The following values are all machine-learning estimates of the named functional's results, rather than calculations or measurements. Some random noise has been added.

The table lists the ML-predicted r²SCAN+rVV10 interfacial work of separation for Ni(111) on Pt-terminated PtCoO2(0001) with S at 2.1 atoms per nm² trapped beneath the film (remark: this method has passed no lab check, and failed one on pairs that react) as 4.3 J/m^2.
Modelling the Rh(001)-on-ZrSiO4(101) interface carrying 3.4e14 Zr atoms per square centimetre (remark: not checked against measurements) with ML-predicted r2SCAN, one finds that the relaxed work of separation (cost per unit area of detaching the film, with the impurity on the more favourable face) is 2.71 J/m^2.
For reference, the ML-predicted r²SCAN+rVV10 work of separation for Mo(110) bonded to TiN(110) with O impurities at 1.4e15 cm⁻² in between (remark: this method has passed no lab check, and failed one on pairs that react) is 2.5 J/m^2.
ML-predicted r2SCAN | Rh(111) on O-terminated PtCoO2(0001) with 12.5 atoms/nm² of Ti where the two meet (remark: not checked against measurements) | relaxed separation work (lower of the values for leaving the impurity on the film or on the substrate) | 5.9 J/m^2
At the ML-predicted r²SCAN+rVV10 level, the relaxed work of adhesion for an overlayer of Pd(111) on Al-terminated LiAlO2(101) with 6.0e14 atoms/cm² of B at the buried interface (remark: this method failed a lab check: a work of adhesion's change between two substrates) is 1.4 J/m^2.
The relaxed adhesion energy (work per area to split the interface, minimized over which surface keeps the impurity) obtained with ML-predicted r²SCAN+rVV10 for Fe(110) bonded to MoB(112) with 1.0e15 atoms/cm² of Cl in between (remark: this method has passed no lab check, and failed one on pairs that react) is 0.54 J/m^2.
The ML-predicted r²SCAN+rVV10 prediction for the impurity-modified work of separation of Co(0001) deposited over a sheet density of 6.3e14 S atoms per cm² on TiN(110) (remark: this method has passed no lab check, and failed one on pairs that react) is 1.6 J/m^2.
The value we adopt for the ML-predicted r2SCAN work of separation after relaxation of the Nb(110)/polar orthorhombic hafnia-type HfO2(210) interface with C at a dose of 7.9e14 cm^-2 (remark: not checked against measurements) is 1.0 J/m^2.
The ML-predicted r2SCAN number for the relaxed adhesion energy (work per area to split the interface, minimized over which surface keeps the impurity) of Au(001) on baddeleyite-type HfO2(111) with 3.1e14 S atoms per square centimetre between them (remark: not checked against measurements) is 0.1 J/m^2.
With the ML-predicted r2SCAN functional, the relaxed separation work (lower of the values for leaving the impurity on the film or on the substrate) for an interface holding 2.6e14 F atoms per square centimetre between RuAl(110) and VC(001) (remark: not checked against measurements) works out to 1.4 J/m^2.
Based on ML-predicted r2SCAN, the work of separation (relaxed separated slabs minus the joined interface, per unit area, with the impurity on its preferred side) for a layer of Au(111) on a substrate of K-terminated KMgF3(001) with an amount of B equivalent to 0.69 ML sandwiched between them (remark: not checked against measurements) is estimated at 0.3 J/m^2.
Note on TiAl(101) in contact with ZrO2-terminated BaZrO3(001) across an interface containing 0.71 ML of N (remark: this method failed a lab check: a work of adhesion's change between two substrates): impurity-modified work of separation with ML-predicted r²SCAN+rVV10 is about 1.45 J/m^2.
